ML-r2SCAN and r2SCAN+rVV10 predicts that ordered SnSe₁.₅S₀.₅ [Cm] has a birefringence δ of 0.520.
ML-DFT (r2SCAN) predicts that KYTlGaO₅ [C222] has a birefringence δ of 0.079.
ML-r2SCANh, of the electrons alone, at long wavelengths predicts that Ti₃Cd₂Mo₂Pb₂O₁₆ [P1] has a birefringence δ of 0.079.
ML-hybrid DFT (HSE06) predicts that LiIrMo3O8 [P63mc] has a birefringence δ of 0.434.
ML-hybrid DFT (HSE06) predicts that BaNbF₅ [C2/c] has a birefringence δ of 0.041.
ML-hybrid DFT (HSE06) gives ZnFe₂(PO₄)₂(OH)₂ [P2₁/c] a birefringence δ of 0.052.
ML-DFT (r2SCAN) predicts that Cs2CaH4 [I4/mmm] has a birefringence δ of 0.017.
ML-r2SCAN and r2SCAN+rVV10 predicts that InSi₈Ag₈Bi₇Se₃₂ [I-4] has a birefringence δ of 0.068.
ML-r2SCANh, of the electrons alone, at long wavelengths predicts that InAl₂As₃ [Cc] has a birefringence δ of 0.019.
ML-hybrid DFT (HSE06) predicts that CsBC₂O₆ [I-42d] has a birefringence δ of 0.092.
ML-HSE06, on the structure from r2SCAN+U, of the electrons alone, at long wavelengths gives ordered Mg₀.₇₅Cd₀.₂₅Ga₂O₄ [P1] a birefringence δ of 0.015.
ML-r2SCAN, of the electrons alone, at long wavelengths predicts that CaYb₂O₄ [Fd-3m] has a birefringence δ of 0.007.
ML-r2SCAN and r2SCAN+rVV10 gives NH₄BAsO₄F [Cc] a birefringence δ of 0.033.
ML-DFT (r2SCAN) predicts that HfGe3O8 [I-42m] has a birefringence δ of 0.032.
ML-hybrid DFT (HSE06) gives CdBeO₂ [Pna2₁] a birefringence δ of 0.046.
ML-r2SCAN and r2SCAN+rVV10 predicts that Cs3Pr2Br9 [R-3c] has a birefringence δ of 0.022.